AgBa2CoN (No. 123), neutral missing nitrogen atom (v_N), nitrogen-rich environment by ML-r2SCAN -> formation energy 3.3 eV
C12H19NO7 (No. 4) by ML-r²SCAN and r²SCAN+rVV10 -> static relative permittivity 3.8
DyHf3Ir2 (No. 26) by ML-r2SCAN (remark: 4f levels left out) -> estimated band gap 0.0 eV
Na7TaSe6 (Pc), neutral Na vacancy, Na-rich by ML-r2SCAN -> formation energy 2.7 eV
bilayer BaSb2F12 by ML-r²SCAN+rVV10 (remark: this method failed a lab check) -> work of separation 0.28 J/m2
BaGeO6S (No. 163) by ML-r2SCAN (remark: without LO-TO splitting) -> highest phonon wavenumber at q = 0 (without LO–TO splitting) 885 cm^-1
amorphous Si–Al–Ti–O–N (22.7 at.% Si, 8.5 at.% Al, 4.3 at.% Ti, 60 at.% O and 4.5 at.% N) by ML-r2SCAN (remark: a learned potential made the glass) -> estimated band gap including tail states 2.6 eV
AgAs2Ga3Te2 (No. 115), hydrogen at an interstitial site (H_i) by an ML model of the study of a defect (r²SCAN+rVV10, against HSE06's band edges) (remark: further charges may be stable) -> defect formation energy for a midgap Fermi level, minimized over the allowed atomic chemical potentials 1.7 eV
amorphous NbS (atomic ratio Nb:S = 63:37) by ML-r²SCAN with HSE06's shift (remark: a learned potential made the glass; this method failed a lab check) -> estimated Tauc optical gap 2.9 eV
V12Zn3Ga (Pmmm), (011) surface by ML-r2SCAN -> E_ad of C using r²SCAN 0.3 eV
In0.125Al0.875N/GaP heterojunction, coherently strained to (0001)-oriented GaN by ML-HSE06 + SOC (remark: this method failed a lab check) -> conduction band offset (GaP relative to In0.125Al0.875N) -0.5 eV
β-AlIn0.25Ga0.75O3/β-AlGaO3 heterojunction, coherently strained to (010)-oriented β-In0.25Ga1.75O3 by an ML model of a dielectric-dependent hybrid + SOC (remark: this method failed a lab check) -> valence band offset (β-AlIn0.25Ga0.75O3 relative to β-AlGaO3) -0.1 eV
As2BaO6 (No. 146) by ML-HSEsol -> high-frequency dielectric constant ε_∞ 3.2
CoIrO6Sr3 (No. 167), interchange of one Co atom and one Ir atom, charge: 0 by ML-r2SCAN -> antisite pair formation energy (nearby sites) 1.4 eV
RhSnSr (No. 129) by ML-r2SCAN -> shear modulus G 27 GPa
LaPtSi(10-10) surface (No. 189) by ML-r2SCAN -> work function Φ 2.3 eV
amorphous Al–Si–O–N (31.3 at.% Al, 9.9 at.% Si, 42.9 at.% O and 15.9 at.% N) by ML-r2SCAN (remark: a learned potential made the glass) -> static dielectric constant 8
P-3m1 CaMg2N2(10-11) on P2/c Lu2WO6(101), fit 2 by ML-r²SCAN+rVV10 with HSE06 band edges -> valence band offset (CaMg2N2 relative to Lu2WO6) 3.2 eV
As4In(001) surface (No. 166) by an ML model of the study of adsorption in HSE06+D4 (starting from r²SCAN's structures) -> ΔE_O* (HSE06+D4) 1.1 eV
NaO8Pt6Y (No. 200) by ML-HSE06 with spin-orbit coupling -> estimated band gap 0.2 eV
CaO-ZnO glass (molar ratio 72:28) by ML-r²SCAN+rVV10 (remark: a learned potential made the glass) -> per-atom formation energy -2.6 eV per atom
single-layer ZrSe2 in contact with TaN(110) by ML-r²SCAN+rVV10 with HSE06 band edges (remark: this method failed a lab check) -> Schottky barrier height for electrons 0.2 eV
Li4AlTe3Pt2PbS6 (P-1) by ML-HSE06 -> estimated band gap 0.3 eV
Fd-3m C(111) on Fm-3m LiBr(100) by ML-r²SCAN+rVV10 with HSE06 band edges -> valence band offset (C relative to LiBr) 0.9 eV
Ni3Rh2Si5 (No. 72) by ML-r2SCAN -> electron-phonon resistivity at 300 K 31 uOhm cm
P2Se3TeY6(101) surface (No. 12) by ML-r2SCAN -> work function Φ 2.7 eV
Cl6LiRu (No. 148) by ML-r2SCAN -> hole effective mass 3.0 m0
amorphous Ti16.4Nb12.9Pb2.9O67.8 by ML-r²SCAN+rVV10 (remark: a learned potential made the glass) -> mass per unit volume 4.7 g cm⁻³
Ga23N5O27(011) surface (No. 1), from the bulk band edges by ML-r2SCAN -> ionisation energy 7.2 eV
C2/m Hf2Te(001) on I4mm BaSrTi2O6(100) [perovskite (110)] by ML-r²SCAN+rVV10 (remark: this method failed a lab check) -> work of separation 1.3 J/m2
amorphous Si–Al–Y–O–N (17.5 at.% Si, 13.6 at.% Al, 7.8 at.% Y, 48.8 at.% O and 12.2 at.% N) by ML-r2SCAN (remark: a learned potential made the glass) -> ΔE_form -2.8 eV per atom
amorphous GaAlSeS (atomic ratio Ga:Al:Se:S = 10:5:50:35) by ML-r²SCAN+D3 (remark: a learned potential made the glass) -> ΔE_form -0.2 eV per atom